Within ML-r²SCAN+rVV10, Cs2ThTe3 (C2/m) (temperature: 300) is found to have a direction-averaged phonon thermal conductivity of the isotopically pure crystal at 300 K from the Boltzmann transport equation with r2SCAN of 0.76 W m-1 K-1.

Within ML-r²SCAN, Al5AsP2S3 (P63mc) (at 300 K) is found to have a monoisotopic lattice thermal conductivity of 26.0 W m-1 K-1.

Within ML-r²SCAN+U, Ba4FeNbO8 (P-1, triclinic) (T/K = 300) is found to have a monoisotopic lattice thermal conductivity of 1.87 W m-1 K-1.

PbSiS4 (I41/a) (temperature: 300) was studied in ML-r²SCAN, where its direction-averaged phonon thermal conductivity of the isotopically pure crystal at 300 K from the Boltzmann transport equation with r2SCAN equals 0.83 W m-1 K-1.

Within ML-r²SCAN, InB15As8P8 (C2, monoclinic) (temperature: 300) is found to have a direction-averaged phonon thermal conductivity of the isotopically pure crystal at 300 K from the Boltzmann transport equation with r2SCAN of 84 W m-1 K-1.

Ba4Mg4Sc4MoO17 (P-1, triclinic) (temperature: 300) was studied in ML-r²SCAN, where its direction-averaged phonon thermal conductivity of the isotopically pure crystal at 300 K from the Boltzmann transport equation with r2SCAN equals 2.96 W m-1 K-1.

BaCa2Si3O9 (P-1) (at 300 K) was studied in ML-r²SCAN, where its monoisotopic lattice thermal conductivity equals 2.38 W m-1 K-1.

Within ML-r²SCAN+rVV10, ZnAlAsSe (R3m, rhombohedral) is found to have a direction-averaged phonon thermal conductivity of the isotopically pure crystal at 300 K from the Boltzmann transport equation with r2SCAN of 20.1 W m-1 K-1.

Within ML-r²SCAN+rVV10, Al3SbSe3 (P41212) (temperature: 300) is found to have a direction-averaged phonon thermal conductivity of the isotopically pure crystal at 300 K from the Boltzmann transport equation with r2SCAN of 6.4 W m-1 K-1.

Within ML-r²SCAN, SeS3 (Pnma, orthorhombic) (T/K = 300) is found to have a monoisotopic lattice thermal conductivity of 1.41 W m-1 K-1.

Within ML-r²SCAN, CsPaUO6 (Imma) is found to have a direction-averaged phonon thermal conductivity of the isotopically pure crystal at 300 K from the Boltzmann transport equation with r2SCAN of 1.92 W m-1 K-1.

Within ML-r²SCAN+rVV10, Na2CeYTe4 (C2/c) (at 300 K) is found to have a monoisotopic lattice thermal conductivity of 2.22 W m-1 K-1.

Ca2SbAt (R-3m, rhombohedral) was studied in ML-r²SCAN+rVV10, where its direction-averaged phonon thermal conductivity of the isotopically pure crystal at 300 K from the Boltzmann transport equation with r2SCAN equals 1.43 W m-1 K-1.

Within ML-r²SCAN+rVV10, Ge4SeTe3 (P-1, triclinic) (T/K = 300) is found to have a monoisotopic lattice thermal conductivity of 2.42 W m-1 K-1.

Within ML-r²SCAN+rVV10, Y36W5TeO72 (P-1, triclinic) is found to have a direction-averaged phonon thermal conductivity of the isotopically pure crystal at 300 K from the Boltzmann transport equation with r2SCAN of 4.5 W m-1 K-1.

ScPTe3 (R-3, rhombohedral) (temperature: 300) was studied in ML-r²SCAN+rVV10, where its direction-averaged phonon thermal conductivity of the isotopically pure crystal at 300 K from the Boltzmann transport equation with r2SCAN equals 2.65 W m-1 K-1.

Na3Mg2US6 (C2/m) (at 300 K) was studied in ML-r²SCAN, where its monoisotopic lattice thermal conductivity equals 2.94 W m-1 K-1.

Within ML-r²SCAN, Zn2GaTaN4 (Pmn2_1, orthorhombic) (T/K = 300) is found to have a monoisotopic lattice thermal conductivity of 44 W m-1 K-1.

Within ML-r²SCAN, NaTmGeO4 (Pnma) is found to have a direction-averaged phonon thermal conductivity of the isotopically pure crystal at 300 K from the Boltzmann transport equation with r2SCAN of 5.3 W m-1 K-1.

Within ML-r²SCAN, Sr2Ni(BO3)2 (C2/m, monoclinic) (T/K = 300) is found to have a monoisotopic lattice thermal conductivity of 4.3 W m-1 K-1.

Within ML-r²SCAN, HgAsP (I-4, tetragonal) (temperature: 300) is found to have a direction-averaged phonon thermal conductivity of the isotopically pure crystal at 300 K from the Boltzmann transport equation with r2SCAN of 0.99 W m-1 K-1.

Within ML-r²SCAN, PbY4Ti3O14 (R-3m) (temperature: 300) is found to have a direction-averaged phonon thermal conductivity of the isotopically pure crystal at 300 K from the Boltzmann transport equation with r2SCAN of 1.78 W m-1 K-1.

Tm7Mo7O30 (R-3) (at 300 K) was studied in ML-r²SCAN+U, where its monoisotopic lattice thermal conductivity equals 2.36 W m-1 K-1.

Within ML-r²SCAN, La2CuGaO3S (P4/nmm) (at 300 K) is found to have a monoisotopic lattice thermal conductivity of 2.77 W m-1 K-1.